This document contains no calculations or measurements, only machine-learned estimates of what each named method would give. Some random noise has been added.

The ML-predicted hybrid DFT (HSE06) prediction for the binding energy (neutral pair from neutral constituents, energy cost of separating the pair) of a pair made of a substitutional calcium impurity at the silicon site and carbon in an interstitial position in zinc blende Si0.5Ge0.5 (ordered alloy) is about 2.3 eV.
Evaluating the binding energy (positive if they attract) (between neutral defects) for the chromium-fluorine pair (Cr_i–F_i) in zincblende SiGe (chemically ordered alloy) with ML-predicted hybrid DFT (HSE06) gives 1.3 eV.
As for the vacancy-dopant cluster SiS3V in diamond-cubic Ge (Fd-3m), the total neutral-cluster binding energy with ML-predicted hybrid DFT (HSE06) comes out at 6.3 eV.
System: a vacant site bordered by one Si in substitutional positions in Ge after capturing an interstitial F atom; functional: ML-predicted hybrid DFT (HSE06); interstitial trapping energy (energy before capture minus energy after, neutral charge states throughout): about 3.1 eV.
The table lists the ML-predicted hybrid DFT (HSE06) binding energy for neutral defects (positive means attraction) for a pair made of a Zr interstitial and an Al interstitial (Zr_i–Al_i) in zinc-blende Si0.5Ge0.5 (F-43m, ordered alloy phase) as 1.1 eV.
The predicted binding energy (positive if they attract) (between neutral defects) for the Ga_Si–Ca_Ge pair in zinc-blende SiGe (F4̄3m, No. 216, chemically ordered alloy), using ML-predicted hybrid DFT (HSE06), is 0.80 eV.
The value we adopt for the ML-predicted hybrid DFT (HSE06) capture energy (drop in energy on adding one neutral interstitial to the neutral cluster) of an interstitial Au atom bound to the SbV complex in diamond cubic silicon (Fd-3m, cubic) is about 4.5 eV.
If ML-predicted hybrid DFT (HSE06) is used for the complex formed when the Co_i defect joins the vacancy-centred As2V cluster in diamond cubic Si (Fd-3m) (remark: all defects neutral), the resulting interstitial-to-cluster binding energy is 3.15 eV.
For Ge containing interstitial B attached to a vacant site bordered by one Be in substitutional positions, ML-predicted hybrid DFT (HSE06) gives the sequential binding energy (energy with which the preformed neutral cluster holds one further neutral interstitial) as 5.3 eV.
Q: What is the ML-predicted hybrid DFT (HSE06) binding energy of the complex (neutral defects, isolated defects minus complex) for substitutional Al paired with Ru at an interstitial site in Si-I? A: 1.78 eV.
Based on ML-predicted hybrid DFT (HSE06), the binding energy Eb (neutral pair from neutral constituents, positive means attraction) for a La–Cr defect pair (La(Si)–Cr(i)) in zincblende SiGe (F-43m, ordered alloy phase) is estimated at 1.89 eV.
